Rough figures, taken from calculations and perturbed at random

Formula & Space group & Case & Functional & Remark & Result \\
\hline
4H-SiC & - & complex of boron replacing a carbon atom and a Cl_C substitution & approximate HSE06 & - & stabilization energy of the pair in B_C(-1) + Cl_C(0) → B_C–Cl_C(-1) 0.3 eV \\
ZnSe & F-43m & Sb_i in charge state +3, zinc-blende & approximate r2SCAN & - & migration enthalpy (in all three dimensions) 0.8 eV \\
crystalline InGaZnO4, with Ga and Zn ordered in rows & - & first-neighbour pair formed by a vacancy on the Ga sublattice and the H interstitial & approximate HSE06 & the host may rearrange around v_Ga–H_i(+1); the host may rearrange around v_Ga(0); v_Ga can rearrange into a lower defect & fixed-charge binding energy for v_Ga(0) + H_i(+1) → v_Ga–H_i(+1) 1.3 eV \\
monoclinic HfO2 & - & complex of N on the O site and Si at a Hf site & approximate HSE06 & - & binding energy (positive if they attract) (N_O(+2) + Si_Hf(0) → N_O–Si_Hf(+2)) 1.72 eV \\
wurtzite AlN & - & C at a site normally held by N adjacent to the C-on-N substitution & approximate HSE06 & C_N–C_N(+3) may not be converged & stabilization energy of the pair in C_N(+1) + C_N(+1) + h⁺ → C_N–C_N(+3) 3.17 eV \\
rhombohedral LaAlO3 & R-3c & vacancy left by a missing O atom paired with N substituting for O at nearest-neighbour distance & approximate HSE06 & N_O–v_O(+6) may not be converged; N_O–v_O(+5) may not be converged & transition level above valence band (+6/+5) 0.57 eV \\
GaP & F-43m & Ca migration by the interstitial mechanism, zinc-blende, charge +2 & approximate r2SCAN & - & migration barrier (in all three dimensions) 1.83 eV \\
cubic BN & - & Be on B's site next to a vacancy of B & approximate HSE06 & Be_B–v_B(-3) may not be converged; Be_B–v_B can rearrange into a lower defect & binding energy (positive if they attract) (Be_B(-1) + v_B(-2) → Be_B–v_B(-3)) -1.34 eV \\
hexagonal La2O3 & - & nearest-neighbour pair of a vacant La site and one H atom in an interstitial position & approximate HSE06 & the host may rearrange around v_La–H_i(+1); the host may rearrange around v_La–H_i(0) & transition level above valence band (+1/0) 0.7 eV \\
SnO2 & P42/mnm & N_O-V_O pair in the +1 charge state, rutile & approximate r2SCAN & - & rate-limiting migration barrier (along [0 0 1]) 1.74 eV \\
zinc-blende GaAs & F-43m & Si substituting for Ga beside Cu replacing a Ga atom & approximate HSE06 & - & 0/-1 ionization level above the VBM 0.79 eV \\
silicon & - & Pt(i), q = 0 & approximate r2SCAN & - & migration barrier (in all three dimensions) 0.06 eV \\
TiN & - & B atom at an interstitial site, rock-salt & approximate r2SCAN & - & hopping barrier for long-range diffusion (in all three dimensions) 0.44 eV \\
Mo & Im-3m & Ru(Mo) diffusing via V(Mo), bcc & approximate r2SCAN & - & migration barrier (in all three dimensions) 1.12 eV \\
β-Si3N4 & - & C atom occupying a N site & approximate HSE06 & - & transition level above valence band (+1/0) 0.89 eV \\
MgO & Fm-3m & interstitial As atoms in charge state +3, rock-salt & approximate r2SCAN & - & hopping barrier for long-range diffusion (in all three dimensions) 2.11 eV \\
wurtzite GaN & - & nearest-neighbour configuration of the Fe_Ga substitutional defect and the Al-on-Ga substitution & approximate HSE06 & - & binding energy with pair and constituents neutral -0.4 eV \\
bixbyite Sc2O3 & - & nearest-neighbour configuration of the H_i defect and Si at a site normally held by Sc & approximate HSE06 & - & binding energy, neutral complex from neutral partners 3.86 eV \\
α-Al2O3 & R-3c & first-neighbour pair formed by the Y-on-Al substitution and N occupying one O site & approximate HSE06 & N_O–Y_Al(+4) may not be converged; the host may rearrange around N_O–Y_Al(+3); the host may rearrange around N_O–Y_Al(+4) & thermodynamic +4/+3 level above the valence band 0.75 eV \\
bulk 2H-WS2 & - & Ar(i)(0) & approximate HSE06 & r2SCAN's barrier changed by -0.38 eV from the smaller supercell to the larger, so it may not be converged in the cell's size & kinetic barrier to long-range diffusion (within the (0 0 1) plane) 1.41 eV \\
zinc-blende InP & F-43m & Sn_In-Sn_In complex & approximate HSE06 & - & binding energy of the neutral pair -0.25 eV \\
anatase TiO2 & - & -6 state of Ti-site Sr with an adjacent Ti vacancy & approximate r2SCAN & The guest and the vacancy have formal charges of one sign, so they may repel, and be kept together only by the definition & migration barrier (along [1 0 0]) 1.71 eV \\
alpha-quartz SiO2 & - & complex of a carbon atom occupying a silicon site and a carbon atom occupying a silicon site & approximate HSE06 & - & binding energy (positive if they attract) (C_Si(0) + C_Si(+1) → C_Si–C_Si(+1)) 1.56 eV \\
bixbyite In2O3 & Ia-3 & one Zn atom in place of a host In atom in the first coordination shell of Zn occupying one In site & approximate HSE06 & the host may rearrange around Zn_In–Zn_In(+2); the host may rearrange around Zn_In(+1) & energy released by the reaction Zn_In(+1) + Zn_In(+1) → Zn_In–Zn_In(+2) 1.23 eV \\